CaLaTlSe₂S (space group P1, No. 1) was studied in ML-r2SCAN + SOC, where its conduction spin splitting equals 28.0 meV. Within ML-r2SCAN meta-GGA, DyInGa (space group F4̄3m, No. 216) is found to have a mean sound speed of 2.23 km/s.